Rough figures, taken from calculations and perturbed at random

monoclinic HfO2, Mg-on-Hf substitution and substitutional Zr on the Hf site side by side / approximate HSE06 (remark: the host may rearrange around Mg_Hf–Zr_Hf(+1); a lower state of Mg_Hf–Zr_Hf(+1) may be missing; the host may rearrange around Mg_Hf(+2)) / pair binding energy for a Fermi level at the host's own trapped hole's level 0.01 eV
4H-SiC in P63mc, P on C's site next to vanadium (V, which isn't a vacancy) on Si's site / approximate HSE06 / (+1/+2) charge transition level above the VBM 0.64 eV
θ-Al2O3, F_O substitution paired with a Mg_Al substitution / approximate HSE06 / binding energy of the pair in charge state -2 0.69 eV